Estimates for ideal, clean interfaces

Formula	Functional	Remark	Work of separation [J/m²]
Pm-3m BaMoO3(110) on P63/mmc AgAlO2(10-10)	ML-estimated r²SCAN+rVV10	this method failed a lab check: work of separation	0.95
Zr2InN(0001)/Si2N2O(100) junction	ML-estimated r²SCAN+rVV10	this method failed a lab check: work of separation	3.84